Machine-learning estimates for materials that may not exist (not calculations):

According to ML-r2SCAN+U, Al7Mo8NiO24 in P212121 has an elastic constant (C33) of 296 GPa. According to ML-r2SCAN+rVV10, B2H6Sr in R3m has an electron mass (in the ab plane) of 0.99 m_e. At the ML-r2SCAN+rVV10 level, In2CuAlTe4 in C2 shows a cohesive energy of 3.26 eV/atom. According to ML-r2SCAN+U shifted to the HSE06 gap, Br6LiTl2V in R3 has an estimated onset above band gap of 0.180 eV.